Formula, Space group, System, Functional, Remark, Result
tetragonal GaAgS₂, No. 122, "pair of Ag_Ga and Ga_Ag antisite defects, charge: 0", ML-r2SCAN, -, antisite pair formation energy (nearby sites) 1.8 eV
cubic V₃Zr₄CaB₂₄, No. 198, -, ML-r2SCAN, without LO-TO splitting, highest phonon wavenumber at q = 0 (without LO–TO splitting) 1056 cm^-1
monoclinic ZrCeCa₂As₄, No. 10, -, ML-HSE06+D3, without LO-TO splitting, highest phonon wavenumber at q = 0 (without LO–TO splitting) 253 cm^-1
orthorhombic IrCoTi₄, No. 31, -, ML-r2SCAN, -, E_f -0.5 eV/atom
tetragonal Cd₂GeSiP₄, No. 82, Sb incorporated on the Ge sublattice, ML-r2SCAN with HSE06 band edges, further charges may be stable, acceptor ionization energy (0/−) 1.8 eV
monoclinic V₂Zn₂O₇, No. 15, F incorporated on the O sublattice, ML-r2SCAN with HSE06 band edges, further charges may be stable, ε(+/0) − Ev 2.5 eV
cubic Co₄La₃Si₄, No. 217, -, ML-PBEsol, -, estimated bandgap energy 0.0 eV
"Sn gate on amorphous ZrO₂, interfacial oxygen 2 nm⁻²", -, -, ML-r2SCAN, a learned potential made the glass, work per unit area to separate the interface without relaxation 1.7 J m⁻²
rhombohedral WAc₆O₁₂, No. 148, "(213̄4)-oriented surface, from the bulk band edges", ML-r2SCAN, -, ionization potential 4.6 eV
orthorhombic IrReIn₃Mg₃Ca₄, No. 17, -, ML-r2SCAN, -, E_f -0.3 eV/atom
InAs–AlAs₀.₈₇₅P₀.₁₂₅ heterointerface grown on InP(001), -, -, ML-HSE06 + spin-orbit coupling, this method failed a lab check, valence band discontinuity ΔEv (positive if higher in InAs) 0.5 eV
orthorhombic Mg₂Ni, No. 63, (001)-oriented surface, ML-r2SCAN+rVV10, -, E_vac − EF 3.9 eV
orthorhombic LiK₃P₂O₇, No. 20, -, ML-r2SCAN, -, mh* 13 m_0
amorphous Si₆₀W₄₀, -, -, ML-r2SCAN, a learned potential made the glass; the modulus is about 15% above a fully relaxed glass's, E 198 GPa
orthorhombic Bi₂₄O₄₁As₂, No. 16, -, ML-r2SCAN, -, total (electronic + ionic) dielectric constant 46
P63/mmc La(0001) on Pm-3m RbGeI3(100), -, -, ML-r2SCAN+rVV10 with HSE06 band edges, this method failed a lab check, n-SBH 0.3 eV